Rough figures, taken from calculations and perturbed at random.

Property: migration barrier Em in the [0 0 1] direction; system: diffusion of interstitial Ar in silica (SiO2) (P3221, α-quartz, net charge 0); approximate r2SCAN value: about 0.2 eV.
We report the approximate r2SCAN three-dimensional migration energy for diffusion of interstitial O in zinc sulfide (ZnS) (F-43m, zinc-blende, net charge 0) as about 1.1 eV.
With approximate HSE06, the migration barrier Em in the [1 -1 0] direction for diffusion of interstitial F in germanium dioxide (GeO2) (P42/mnm, rutile, singly positive) is about 2.06 eV.
The approximate r2SCAN data give the migration energy barrier Em parallel to the (0 0 1) plane for Pd migration by the interstitial mechanism in WS2 (P63/mmc, bulk 2H, charge 0) as 0.6 eV.
Checked the approximate HSE06 three-dimensional migration energy for V_Ca-mediated Ga_Ca diffusion in calcium fluoride (CaF2) (Fm-3m, fluorite-type, singly negative) and got about 1.39 eV.
Note that the approximate r2SCAN three-dimensional migration energy for diffusion of interstitial Si in lanthanum aluminate (LaAlO3) (R-3c, rhombohedral, net charge +4) (remark: r2SCAN's barrier changed by +0.31 eV from the smaller supercell to the larger, so it may not be converged in the cell's size) is 0.93 eV.
With approximate r2SCAN, the migration energy barrier Em parallel to the (0 0 1) plane for vacancy-mediated vanadium diffusion on the Ta sublattice in tantalum nitride (TaN) (P-6m2, WC-type) is 3.35 eV.
Note that the approximate HSE06 migration barrier Em in the [1 -1 0] direction for V_Ge-mediated Al_Ge diffusion in germanium dioxide (GeO2) (P42/mnm, rutile, net charge -5) (remark: The guest and the vacancy have formal charges of one sign, so they may repel, and be kept together only by the definition) is 2.87 eV.
We report the approximate HSE06 three-dimensional migration energy for diffusion of interstitial Mg in zinc sulfide (ZnS) (F-43m, zinc-blende, doubly positive) as 0.93 eV.
For diffusion of interstitial Br in strontium titanate (SrTiO3) (I4/mcm, tetragonal, singly positive) (remark: The lowest form's or the saddle's largest moves, in the smaller cell and then in HSE06, add up to over 0.8 Å, so HSE06's value is less sure), the three-dimensional migration energy at the approximate HSE06 level of theory is about 1.34 eV.
In approximate HSE06, the three-dimensional migration energy associated with diffusion of interstitial Pt in alumina (Al2O3) (R-3c, corundum, doubly positive, unpaired electrons: 2) (remark: If the spin changes on the way, to 0 unpaired electrons, the barrier in r2SCAN could be as low as 1.50 eV; If the spin changes on the way, to 0 unpaired electrons, the barrier in HSE06 could be as low as 1.47 eV) is 2.73 eV.
For diffusion of interstitial Ge in zirconia (ZrO2) (P21/c, monoclinic, net charge 0), we find the approximate r2SCAN migration energy barrier Em parallel to the (1 0 0) plane to be about 2.56 eV.
[approximate HSE06] The three-dimensional migration energy for V_C-mediated As_C diffusion in carbon (C) (Fd-3m, diamond-cubic, singly negative) (remark: r2SCAN's barrier changed by -0.77 eV from the smaller supercell to the larger, so it may not be converged in the cell's size) is 8.36 eV.
Next is diffusion of interstitial Sn in gallium phosphide (GaP) (F-43m, zinc-blende, doubly positive), where approximate r2SCAN puts the three-dimensional migration energy at about 1.7 eV.
If you need the three-dimensional migration energy for diffusion of interstitial La in aluminum arsenide (AlAs) (F-43m, zinc-blende, triply positive) (remark: In r2SCAN a form with the displaced host atom further from the guest, or the host further rearranged, lies up to 0.2 eV below the lowest compact form), approximate r2SCAN gives 0.30 eV.
Turning to diffusion of interstitial N in tungsten disulfide (WS2) (P63/mmc, bulk 2H, singly negative), the approximate HSE06 migration energy barrier Em parallel to the (0 0 1) plane amounts to about 3.0 eV.
